Within ML-r2SCAN+rVV10 with HSE06 band edges, TiO2-terminated cubic perovskite-type BaTiO3 (001) covered by Cu (001) is found to have a ΦBn of -0.03 eV. Within ML-r2SCAN+rVV10 with HSE06 band edges, fluorite-type CaF2 (111) covered by Tl (0001) is found to have a ΦBn of 3.21 eV. Within ML-r2SCAN+rVV10 with HSE06 band edges, orthorhombic perovskite-type LaGaO3 (010) covered by Cu (001) is found to have a ΦBn of 2.84 eV. Within ML-r2SCAN+rVV10 with HSE06 band edges, BaO-terminated cubic perovskite-type BaTiO3 (001) covered by Tl (0001) is found to have a ΦBn of 1.47 eV. wurtzite-type ZnO (11−20) covered by Pt3Sn (111) was studied in ML-r2SCAN+rVV10 with HSE06 band edges, where its ΦBn equals 0.44 eV. Ca(111) on WO3(001) (monoclinic tungsten trioxide structure) was studied in ML-r2SCAN+rVV10 with HSE06 band edges, where its ΦBn equals 0.06 eV. scheelite-type SrMoO4 (112) covered by Pb (001) was studied in ML-r2SCAN+rVV10 with HSE06 band edges, where its ΦBn equals 0.93 eV. Rh(111) on PbF2(110) (fluorite structure) was studied in ML-r2SCAN+rVV10 with HSE06 band edges, where its ΦBn equals 2.71 eV. Re(0001) on SrO(110) (rock salt structure) was studied in ML-r2SCAN+rVV10 with HSE06 band edges, where its ΦBn equals 1.33 eV. Within ML-r2SCAN+rVV10 with HSE06 band edges, Cr(110) on LaPO4(001) (monazite structure) is found to have a ΦBn of 2.77 eV. Within ML-r2SCAN+rVV10 with HSE06 band edges, Hf-terminated orthorhombic perovskite-type SrHfO3 (101) covered by Co (0001) is found to have a ΦBn of 2.73 eV. Within ML-r2SCAN+rVV10 with HSE06 band edges, trigonal boria-type B2O3 (01−11) covered by In (101) is found to have a ΦBn of 2.67 eV. Within ML-r2SCAN+rVV10 with HSE06 band edges, B-type pentoxide-type Ta2O5 (111) covered by CuAu (101) is found to have a ΦBn of 1.25 eV. Within ML-r2SCAN+rVV10 with HSE06 band edges, scheelite-type CaMoO4 (112) covered by Nb (110) is found to have a ΦBn of 0.57 eV. calcite-type CaCO3 (10−14) covered by Mo (110) was studied in ML-r2SCAN+rVV10 with HSE06 band edges, where its ΦBn equals 3.02 eV. Within ML-r2SCAN+rVV10 with HSE06 band edges, orthorhombic perovskite-type NaTaO3 (001) covered by Ce (001) is found to have a ΦBn of -0.05 eV.